Surrogate-model predictions for real and hypothetical materials (not first-principles results).

We ran ML-r2SCAN meta-GGA on LiTlZnFeCu2F12 (P-1) and found that its magnetic moment is 0.06 μB per atom.
We ran ML-r2SCAN+U on Hf4Zr3Si2O15 (P21/c) and found that its magnetic moment is 0.00 μB per atom.
When Ag2In8As7Se3 (C2) is calculated with ML-r2SCAN meta-GGA, the magnetic moment is 0.00 μB per atom.
When Sr4YSn3O12 (Im-3m) is calculated with ML-r2SCAN meta-GGA, the magnetic moment is 0.05 μB per atom.
When Zr2Pd3In (P-3m1) is calculated with ML-r2SCAN meta-GGA, the magnetic moment is 0.00 μB per atom.
We ran ML-optB86b-vdW on Sc2Ta3TiB4N4 (Cm) and found that its magnetic moment is 0.00 μB per atom.
We ran ML-r2SCAN+U on MoV4O12 (P4132) and found that its magnetic moment is 0.00 μB per atom.
When Cd3ZnSe4 (P-43m) is calculated with ML-r2SCAN meta-GGA, the magnetic moment is 0.00 μB per atom.
When YNi6Si4 (P-6m2) is calculated with ML-r2SCAN meta-GGA, the magnetic moment is 0.00 μB per atom.
We ran ML-r2SCANh on Mg15ZnS16 (Cmm2) and found that its magnetic moment is 0.00 μB per atom.
When P3In2Sn4 (P-3m1) is calculated with ML-r2SCAN meta-GGA, the magnetic moment is 0.00 μB per atom.
When NbMnSi3 (I4mm) is calculated with ML-r2SCAN meta-GGA, the magnetic moment is 0.00 μB per atom.